Estimated by a model fitted to DFT

According to estimated HSE06, S on O's site next to W on La's site in rhombohedral LaAlO3 (R-3c) has an E_bind for neutral defects (energy cost of separating the pair) of 0.91 eV. At the estimated HSE06 level, Lu on Hf's site next to P on Hf's site in monoclinic HfO2 (P21/c) shows an E_bind for Lu_Hf^{-} + P_Hf^{+} → (Lu_Hf-P_Hf)^{0} (energy cost of separating the pair) of 0.53 eV. According to ML-HSE06, the tungsten–lutetium complex (W_B–Lu_B) in h-boron nitride has an E_bind for Lu_B^{0} + W_B^{3+} → (Lu_B-W_B)^{3+} (energy cost of separating the pair) of 0.82 eV. According to ML-HSE06, the beryllium–arsenic complex (Be_Hf–As_O) in zircon-type hafnium(IV) silicate (remark: shallow levels aren't counted) has a (+/3+) CTL above the VBM of 1.77 eV. According to ML-predicted r2SCAN, chromium interstitial migration in diamond-cubic elemental silicon (q=+3) has a migration barrier of 1.27 eV. At the estimated HSE06 level, the oxygen–manganese complex (O_N–Mn_Al) in wurtzite aluminium nitride (remark: shallow levels aren't counted) shows a (2-/-) CTL above the VBM of 5.53 eV. At the ML-estimated HSE06 level, the nitrogen–sulfur complex (N_i–S_O) in indium gallium zinc oxide (P2/m) (chemically ordered alloy) shows an E_bind for Fermi energy at the valence band edge (energy cost of separating the pair) of -1.6 eV. According to estimated HSE06, Li on Si's site next to P on C's site in 4H-SiC (P63mc) has an E_bind for Li_Si^{-} + P_C^{+} → (Li_Si-P_C)^{0} (energy cost of separating the pair) of 1.38 eV. At the surrogate HSE06 level, the calcium–boron complex (Ca_Cd–B_Cd) in zinc blende cadmium(II) telluride shows an E_bind for B_Cd^{+} + Ca_Cd^{0} → (B_Cd-Ca_Cd)^{+} (energy cost of separating the pair) of 0.18 eV. According to estimated HSE06, Te on F's site next to interstitial Mn in CaF2 (Fm-3m) has an E_bind for Te_F^{-} + Mn_i^{-} → (Te_F-Mn_i)^{2-} (energy cost of separating the pair) of 0.13 eV. According to ML-estimated r2SCAN, Cd migration by the vacancy mechanism in SnO2 (P42/mnm) (rutile, on Sn's site, paired with a vacancy of Sn, charge -6) has a migration barrier of 2.07 eV. According to ML-estimated r2SCAN, silicon interstitial migration in diamond-cubic carbon (q=+2) has a migration barrier of 2.17 eV. At the estimated HSE06 level, C on O's site next to Cu on Hf's site in HfZrO4 (Pc) (an ordered alloy) (remark: shallow levels aren't counted) shows a (4+/5+) CTL below the CBM of 4.52 eV. At the estimated HSE06 level, Cd on Ga's site next to Mo on Ga's site in zinc-blende GaP (F-43m) (remark: shallow levels aren't counted) shows a (0/+) CTL above the VBM of 0.65 eV. According to ML-estimated HSE06, C on O's site next to Ga on Y's site in cubic Y2O3 (Ia-3) has an E_bind for C_O^{4+} + Ga_Y^{0} → (C_O-Ga_Y)^{4+} (energy cost of separating the pair) of 2.38 eV. According to ML-HSE06, the copper–silicon complex (Cu_i–Si_Ge) in quartz-type germanium(IV) oxide (remark: shallow levels aren't counted) has a (-/+) CTL above the VBM of 4.49 eV. At the ML-predicted HSE06 level, the vacancy–molybdenum complex (V_As–Mo_Al) in zinc blende aluminium arsenide shows an E_bind for Fermi energy at the conduction band edge (energy cost of separating the pair) of 1.45 eV. According to surrogate HSE06, Mo on In's site next to a vacancy of O in bixbyite In2O3 (Ia-3) has an E_bind for Mo_In^{+} + V_O^{+} → (Mo_In-V_O)^{2+} (energy cost of separating the pair) of -0.07 eV. At the ML-HSE06 level, a vacancy of O next to interstitial H in α-quartz SiO2 (P3221) shows an E_bind for V_O^{0} + H_i^{+} → (V_O-H_i)^{+} (energy cost of separating the pair) of 0.99 eV. At the ML-predicted HSE06 level, the lanthanum–lanthanum complex (La_Cu–La_Cu) in cuprite (red copper oxide) (remark: shallow levels aren't counted) shows a (+/2+) CTL above the VBM of 1.3 eV. According to ML-HSE06, tungsten interstitial migration in rhombohedral lithium metatantalate (q=+2) has a migration barrier of 2.36 eV. According to ML-HSE06, P on O's site next to interstitial F in β-Ga2O3 (C2/m) has an E_bind for P_O^{3+} + F_i^{-} → (P_O-F_i)^{2+} (energy cost of separating the pair) of 2.16 eV. At the ML-HSE06 level, the lithium–carbon complex (Li_i–C_N) in beta-trisilicon tetranitride (P63/m) (remark: shallow levels aren't counted) shows a (2-/0) CTL below the CBM of 0.42 eV. According to surrogate HSE06, As on S's site next to Hf on Mo's site in 2H-MoS2 (P63/mmc) (remark: shallow levels aren't counted) has a (2-/-) CTL above the VBM of 0.92 eV.